# Output of a DFT surrogate for known or invented materials (not first-principles results)

Calculations on one aluminum and one scandium atom with their lattice sites swapped in ordered Sc0.125Al0.875N [Cm, No. 8] (charge: 0) with ML-r2SCAN meta-GGA yield a ΔE for site exchange of a nearby atom pair of -0.69 eV.
With ML-r2SCAN meta-GGA, we obtain for one gallium and one carbon atom with their lattice sites swapped in ZnGaH4C7N5 [P1, No. 1] (charge: 0) a ΔE for site exchange of a nearby atom pair of 3.46 eV.
With ML-r2SCAN meta-GGA, we obtain for one aluminum and one chromium atom with their lattice sites swapped in Sc12Al12Cr3FeSi8 [P-62m, No. 189] (charge: 0) a ΔE for site exchange of a nearby atom pair of 0.75 eV.
With ML-r2SCAN meta-GGA, we obtain for one gallium and one magnesium atom with their lattice sites swapped in MgPtGa [P-62m, No. 189] (charge: 0) a ΔE for site exchange of a nearby atom pair of 0.74 eV.
Calculations on one gallium and one aluminum atom with their lattice sites swapped in Al2GaO4 [Fd-3m, No. 227] (charge: 0) with ML-r2SCAN+U yield a ΔE for site exchange of a nearby atom pair of -0.16 eV.
With ML-r2SCAN meta-GGA, we obtain for one iridium and one copper atom with their lattice sites swapped in CuIr [Pm-3m, No. 221] (charge: 0) a ΔE for site exchange of a nearby atom pair of 0.40 eV.
With ML-r2SCAN meta-GGA, we obtain for Cs and Li on each other's sites in CsLiSe [P4/nmm] (charge: 0) a ΔE for site exchange of a nearby atom pair of 2.53 eV.
With ML-r2SCAN meta-GGA, we obtain for one gallium and one tin atom with their lattice sites swapped in La2Au3Ga4Sn [P-4m2, No. 115] (charge: 0) a ΔE for site exchange of a nearby atom pair of -0.11 eV.